melt-quenched amorphous Ge0.57Te0.34Sn0.09 by ML-r2SCAN with HSE06's shift (remark: a learned potential made the glass; this method failed a lab check) -> estimated Tauc gap 0.28 eV
YNi3–Ge(001) interface by ML-r2SCAN with HSE06 band edges (remark: this method failed a lab check) -> electron barrier 0.29 eV
Cd2O4Ti (space group P4122, no. 91), migration of the oxygen interstitial, path: the easiest by ML-HSE06 on a learned potential's paths -> migration barrier 0.75 eV
Sc5Si3 on Si(001), with segregated B by ML-r2SCAN -> interface energy 0.77 J/m²
melt-quenched amorphous Sn0.57Al0.34Ga0.09O1.78 by ML-r2SCAN+rVV10 (remark: a learned potential made the glass) -> density 5.61 g/cm³
As9O25P (space group I-4, no. 82), (120) face, from the bulk band edges by ML-HSE06 -> ionization potential 10.29 eV
melt-quenched amorphous Te0.59S0.41 by ML-r2SCAN+D3 (remark: a learned potential made the glass) -> estimated gap without tail states 0.97 eV
K(110) on TiO2(001) (anatase structure) by ML-r2SCAN+rVV10 (remark: this method failed a lab check) -> work of separation 1.10 J/m²
Al2O4Zn (space group Fd-3m, no. 227), (331) face by ML-r2SCAN -> ionization potential 6.01 eV
La2MgO2Se2 (space group P-4m2) by ML-r2SCAN -> shear modulus 36.0 GPa
Sr14Mg14P14WO10 (space group C2/m), (010) surface by ML-r2SCAN -> surface energy 0.96 J/m²
Co2CrRh3S8 (space group R-3m, no. 166), T = 300 K by ML-r2SCAN+rVV10 -> isotopically pure lattice thermal conductivity 26.7 W/(m K)
interface of La0.5Y0.5Al0.25Sc0.75O3 with LaAl0.25Lu0.75O3, pseudomorphic on LSAT(001) by an ML model of a dielectric-dependent hybrid+SOC (remark: this method failed a lab check) -> electron barrier from the first layer into the second 0.29 eV
melt-quenched amorphous silicon scandium titanium oxynitride (Si0.47Sc0.44Ti0.09O1.55N0.153) by an ML model of a learned potential -> density 3.06 g/cm³
In3Se3Te (space group R-3, no. 148) by ML-r2SCAN+rVV10 (remark: without LO-TO splitting) -> top optical phonon 202 cm⁻¹
amorphous In73Sn14Zn13 oxide by ML-r2SCAN (remark: a learned potential made the glass) -> static dielectric constant 15.8
LaInO3(010) (orthorhombic perovskite structure)–Ga(010) interface by ML-r2SCAN+rVV10 (remark: this method failed a lab check) -> work of separation 2.11 J/m²
Cs3Ga4NaTe6 (space group C2/m, no. 12) by ML-r2SCANh -> energy of formation -0.90 eV per atom
Ca3TaBi2O9 (space group Cmc21) by ML-r2SCAN -> mean linear thermal expansion at 300 K 9.3 ppm/K
Pt3SiY2 (space group P4/mmm, no. 123) by ML-r2SCAN -> estimated band gap 0.00 eV
PdTi4Zn3 (space group Cmc21, no. 36) by ML-r2SCAN -> energy of formation -0.28 eV per atom
AlMoTi4 (space group P3m1, no. 156) by ML-r2SCAN -> energy of formation -0.17 eV per atom
Ga7N8Sc (space group Cm, no. 8), pair of Ga_Sc and Sc_Ga antisite defects, charge: 0 by ML-r2SCAN -> energy to exchange two nearby atoms -0.50 eV
HfFe2SiC (space group Cmcm) by ML-r2SCAN -> estimated band gap 0.00 eV